Predictions of a model fitted to DFT for materials that may not exist:

ML-r2SCAN+rVV10 run on KLaSiS4 (space group Imm2, no. 44) finished: effective hole mass = 1.33 mₑ
ML-r2SCAN+rVV10 run on a-Hf-Si-Al-O-N (cation ratio Hf:Si:Al = 70:17:13, N/(N+O) = 0.09) (remark: a learned potential made the glass) finished: modulus of elasticity in tension = 141 GPa